At the ML-DFT-r2SCAN level, Cu$_3$InPd (Imma) shows a unscreened plasma energy of free electrons of 6.62 eV.

At the ML-r²SCAN+rVV10 level, Ba$_{21}$Bi$_{10}$InZn$_7$ (I4/mmm) shows a unscreened plasma energy of free electrons of 1.21 eV.